Machine-learning estimates, not calculations

Cr(110)/Rh(100) junction by ML-r2SCAN+rVV10 => work of separation 5.55 J/m²
Fm-3m Co2MnSi(111) on Fm-3m Th(111) by ML-r2SCAN+rVV10 => work of separation 3.98 J/m²
CuPd(110)/V-ended cubic perovskite-type SrVO$_{3}$(001) interface by ML-r2SCAN+rVV10 (remark: this method has passed no lab check, and failed one on pairs that react) => work of separation 1.47 J/m²
R-3m LiRhO2(0001) on Cmc21 Cs2Se3(110) by ML-r2SCAN+rVV10 => work of separation 0.54 J/m²